Neural-network predictions for materials that may not exist (not simulated directly).

ML-r²SCAN on a learned potential's paths run on trigonal Cs3As5O9 in #157, migration of the Cs vacancy, ion charge: 3, path: the easiest finished: activation barrier for hopping = 0.46 eV
ML-r²SCAN+rVV10 run on amorphous Sn81Zr19 oxide (remark: a learned potential made the glass) finished: gravimetric density = 6.33 g/cc